These calculated values have been blurred a little, so none is exact.

The entry for the titanium-germanium pair (Ti_Si–Ge_Si) in 4H-SiC (P6_3mc) records the approximate HSE E_bind for neutral defects (isolated defects minus complex) as -0.4 eV.
Applied to Se substituting for Ge in the amorphous layer at the Ti0.50(Si,Ge)0.50/Si0.5Ge0.5 interface (site 3, coordinated by 4 Ti and 3 Si, wide sample 3), approximate HSE06 (VASP, unrelaxed) gives the change in electron Schottky barrier height as -0.1 eV.
Method: approximate HSE; property: transition level ε(+3/+2) measured down from the CBM; structure: the nitrogen-calcium pair (N_O–Ca_Y) in bixbyite Y2O3; value: 4.33 eV.
If approximate HSE is used for La on Zr's site in HfZrO4 (Pc, an ordered alloy) (remark: the host may rearrange around La_Zr(+1); the host may rearrange around La_Zr(+2)), the resulting transition level ε(+2/+1) measured from the VBM is 0.74 eV.
For a film of Al (111) on ThH2-type Pt2Si (101) (remark: this method failed its lab check), the separation work at the approximate r²SCAN+rVV10 level of theory is about 2.7 J m-2.
